compound, symmetry, system, method, result
CoCrNa2HSe2S2, "P21, No. 4", -, ML-DFT-r2SCAN, hole effective mass 3.3 m0
Mn2TiSc3MgLa3P10, "I4/mmm, No. 139", -, ML-r²SCAN+rVV10, estimated bandgap energy 0.00 eV
Ge5Mo2Pd6O28, "R3, No. 146", -, ML-GW (G0W0 from r²SCAN), estimated bandgap energy 2.79 eV
WIn2O3, "Pmmm, No. 47", "V_O migration, path: the easiest", ML-r²SCAN on a learned potential's paths, migration energy 0.99 eV